Estimated by a model fitted to DFT

compound; method; remark; work of separation [J/m²]
Cr₃Si(110)/TiSi(001); estimated r²SCAN+rVV10; -; 4.6
YB₂(10-11)/In(101); estimated r²SCAN+rVV10; -; 1.9
HgI₂(001)/GaAs(100); estimated r²SCAN+rVV10; -; 0.2
CuZn(110) on TiSi(110) (FeB structure); estimated r²SCAN+rVV10; this method has passed no lab check, and failed one on pairs that react; 2.5
Al-terminated LiAlO₂(101)–Li(110) interface; estimated r²SCAN+rVV10; this method failed a lab check: a work of adhesion's change between two substrates; 2
I4/m Nb5Se4(110) on P42/mnm Ti2N(111); estimated r²SCAN+rVV10; -; 2.4
R-3m PtCoO2(0001) on P-3m1 MgI2(0001); estimated r²SCAN+rVV10; this method failed a lab check: work of separation; 0.9
NbSi₂(10-11)/TaGe₂(10-11); estimated r²SCAN+rVV10; -; 4.4
P-6m2 TaN(10-11) on R-3c InF3(01-12); estimated r²SCAN+rVV10; this method failed a lab check: work of separation; 3.1
LiTl(111)/RbNdSe₂(0001); estimated r²SCAN+rVV10; this method failed a lab check: work of separation; 0.4
P63/mmc Be(10-10) on Pmn21 AgCu2PS4(010); estimated r²SCAN+rVV10; this method failed a lab check: work of separation; 1.2
P63/mmc Co(0001) on R3m KNO3(11-20); estimated r²SCAN+rVV10; this method failed a lab check: work of separation; 0.7